Machine-learning estimates, not calculations

cubic YRh<sub>2</sub>(110)/tetragonal Nb<sub>3</sub>B<sub>2</sub>(110) interface by ML-r²SCAN+rVV10 → work of separation 4.4 J/m²
cubic V<sub>3</sub>Sn(110)/orthorhombic Cu<sub>3</sub>Al(100) interface by ML-r²SCAN+rVV10 → work of separation 4 J/m²